Calculated results with some random noise added

monoclinic HfO₂ [P2₁/c, #14], Al_Hf-V_O pair; approximate HSE06; charge-state transition level (+1/0) referenced to the VBM 4.16 eV